Estimates, from a fitted model

Columns: ML-estimated linear thermal expansion coefficient [×10⁻⁶ K⁻¹]; ML-estimated highest phonon frequency ω_max [cm⁻¹]; ML-estimated volume per atom [Å³]; ML-estimated bulk modulus B [gigapascals]; ML-estimated thermal conductivity λ [W m⁻¹ K⁻¹]
CsLiC2 | 26 2057 24 19.5 2.18
B5CoO7F3 | 10 1473 9.6 87 5.7
Al0.81Sc0.19N | 4.8 810 10.9 180 7.9
V3C | 7.5 647 11.2 223 28.2
Mg2.98Y0.02Sb2 | 22 249 26 38.6 1.60
RbGeAs | 20 259 29 33.0 1.57
Cu3Si [#223] | 17 324 11.9 146 83
Cu7Ni0.7Pt0.3 | 15 272 11.9 154 144
Co0.9Mn0.1 [#225] | 12 279 11.5 162 63
Cd0.2Pb0.8Te | 21 62.0 33 40.6 0.88
Na0.98Zn0.1Mn0.9O2 | 14 618 10.8 112 3.65
RbBaF3 | 23 288 22 38.0 1.89
Nd0.33Sr0.67 [P63/mmc] | 21 108 47 17.0 6.1
Hf2MgC | 7.5 578 17.5 117 27.7
SmCrGe6N6O6 | 4.2 981 13.4 126 4.57
Zr2Pt | 11 207 20 144 9.3